amorphous 72.9SiO₂-17.6B₂O₃-9.4SrO (mol%)
functional: ML-r2SCAN+rVV10
remark: a learned potential made the glass
energy of formation from the elements: -2.89 eV atom⁻¹